Machine-learning estimates for possibly hypothetical materials.

crystal & symmetry & system & functional & remark & result \\
\hline
PbCuP2O7 & P2_1/c & Cu interstitial (Cu_i) & ML-r²SCAN with HSE06 band edges & further charges may be stable & acceptor ionization energy (0/-) 3.56 eV \\
MgZn7O8 & Cm & Br on O's site & ML-hybrid DFT (HSE06) & further charges may be stable & trap level Et − Ev (+/0) 2.80 eV \\